ML-r²SCAN gives tetragonal Sr<sub>5</sub>TmMo<sub>6</sub>Pd<sub>4</sub>S<sub>9</sub> (P4/mmm, no. 123) a bare plasma frequency ω<sub>pl</sub> of 2.60 eV.